In place of calculations or measurements, all entries below give a machine-learned model's estimate of what the named method would yield. Some random noise has been added.

When the Ag (111)/MoO2 (-101) (tugarinovite type) junction incorporating 12.9 atoms/nm² of S (remark: not checked against measurements) is treated with estimated DFT (r2SCAN), the relaxed adhesion energy (work per area to split the interface, minimized over which surface keeps the impurity) is about 0.2 J/m².
Within the estimated DFT (r2SCAN) approximation, the film-substrate work of separation (including relaxation, with the impurity remaining on the surface where it is more stable) for CuPd (110) on Mo2N (001) (anti-anatase type) with 6.9e14 Cl atoms per square centimetre trapped beneath the film (remark: not checked against measurements) takes the value 0.4 J/m².
[estimated r2SCAN+rVV10] The relaxed separation work for CuZn (110) on La2O3 (0001) (A-type sesquioxide type) with a sheet density of 6.4e14 O atoms per cm² between them (remark: this method failed a lab check: a work of adhesion's change between two substrates) is about 1.22 J/m².
The value we adopt for the estimated DFT (r2SCAN) relaxed separation work (lower of the values for leaving the impurity on the film or on the substrate) of Pt (111) on Ni2B (101) (CuAl2 type) with O at a coverage of 0.93 ML trapped beneath the film (remark: not checked against measurements) is about 0.03 J/m².
Using estimated DFT (r2SCAN), we find that the relaxed separation energy per unit area for a layer of Sr (001) on a substrate of TiC (001) (rock salt type) with N at an areal density of 10.7 nm^-2 sandwiched between them (remark: not checked against measurements) is 1.4 J/m².
Using estimated r2SCAN+rVV10, we find that the relaxed work of separation (impurity left on the energetically preferred surface) for an overlayer of Mo (110) on Ga2O3 (100) (β-gallia structure) with H at 0.60 monolayer coverage at the buried interface (remark: this method failed a lab check: a work of adhesion's change between two substrates) is 0.50 J/m².
Here the interfacial work of separation for an interface holding N at 0.64 monolayer coverage between CuAu (101) and V2C (110) (ζ-Fe2N type) (remark: not checked against measurements) is given by estimated DFT (r2SCAN) as 0.9 J/m².
When the Bi (0001)/OsB2 (110) (ruthenium diboride type) boundary decorated with B at 11.9 atoms per nm² (remark: this method has passed no lab check, and failed one on pairs that react) is treated with estimated r2SCAN+rVV10, the relaxed separation work (lower of the values for leaving the impurity on the film or on the substrate) is 0.9 J/m².
In the case of Ag (111) in contact with Ni2Si (210) (Co2Si type) across an interface containing N impurities at 1.3e15 cm⁻² (remark: not checked against measurements), the work of separation (relaxed, with the impurity staying on whichever surface gives the lower energy) from estimated DFT (r2SCAN) is 0.7 J/m².
Result for the V (110)-on-PbF2 (111) (fluorite type) interface carrying 1.2e15 atoms/cm² of S (remark: this method failed a lab check: a work of adhesion's change between two substrates), estimated r2SCAN+rVV10 level, relaxed work of separation (cost per unit area of detaching the film, with the impurity on the more favourable face): 0.56 J/m².
Note that the estimated r2SCAN+rVV10 impurity-modified work of separation for the Be (0001)/NiSi2 (110) (fluorite type) stack with B at an areal density of 3.7 nm^-2 between the layers (remark: this method has passed no lab check, and failed one on pairs that react) is 2.74 J/m².
The value we adopt for the estimated DFT (r2SCAN) relaxed interfacial work of separation of an interface holding Mg at 0.67 monolayer coverage between Cr (110) and Y2SiO5 (001) (X2 oxyorthosilicate type) (remark: not checked against measurements) is 0.9 J/m².
The value we adopt for the estimated DFT (r2SCAN) relaxed work of separation (cost per unit area of detaching the film, with the impurity on the more favourable face) of an overlayer of Al (111) on V-terminated VB2 (0001) (aluminium diboride type) with an amount of F equivalent to 0.78 ML at the buried interface (remark: not checked against measurements) is 0.29 J/m².
Using estimated r2SCAN+rVV10, we find that the work of adhesion (energy per area to part the interface into relaxed surfaces, leaving the impurity where the energy is lower) for Sn (100) on V-terminated SrVO3 (001) (cubic perovskite type) with 12.3 S atoms per square nanometre where the two meet (remark: this method has passed no lab check, and failed one on pairs that react) is 0.66 J/m².
With the estimated r2SCAN+rVV10 functional, the relaxed separation energy per unit area for an interface holding S impurities at 1.1e15 cm⁻² between Cu (001) and VN (110) (rock salt type) (remark: this method has passed no lab check, and failed one on pairs that react) works out to 2.2 J/m².
Checked the estimated r2SCAN+rVV10 relaxed adhesion energy (work per area to split the interface, minimized over which surface keeps the impurity) for the Rh (111)/PtCoO2 (11-20) (delafossite type) interface after the addition of 12.1 atoms of H per square nanometre (remark: this method has passed no lab check, and failed one on pairs that react) and got about 1.64 J/m².
Entry for Cd (0001) in contact with SnO (001) (litharge type) across an interface containing an amount of S equivalent to 0.87 ML (remark: this method failed a lab check: a work of adhesion's change between two substrates): estimated r2SCAN+rVV10 work of separation = 0.2 J/m².
For the work of adhesion (energy per area to part the interface into relaxed surfaces, leaving the impurity where the energy is lower) of Rh (111) on LiF (110) (rock salt type) with H at an areal density of 3.8 nm^-2 where the two meet (remark: this method failed a lab check: a work of adhesion's change between two substrates), estimated r2SCAN+rVV10 yields 0.7 J/m².
